Keep in mind that the ML-estimated highest zone-centre phonon frequency of NiNa₂C₂ is 1816 cm⁻¹.
Hint: HfRb₂I₆ has an ML-estimated highest zone-centre phonon frequency of 180 cm⁻¹.